Mo3Te2S4 (space group #156) / ML-HSE / predicted bandgap energy: 0.1 eV
K2BaW2O8 (space group C2/c) / ML-HSE / predicted bandgap energy: 6.5 eV
Mn3Se2Br (space group #9) / ML-HSE / predicted bandgap energy: 3.0 eV
Li2CrO4 (space group #227) / ML-GW (G₀W₀@HSE06) / predicted bandgap energy: 5.2 eV
C10H6N4O4Se2 (space group #14) / ML-HSE / predicted bandgap energy: 2.1 eV
Cs2KSb (space group #194) / ML-HSE / predicted bandgap energy: 0.9 eV
BaSnP2 (space group #8) / ML-HSE / predicted bandgap energy: 0.5 eV
CaHfN2 (space group #122) / ML-HSE / predicted bandgap energy: 3.5 eV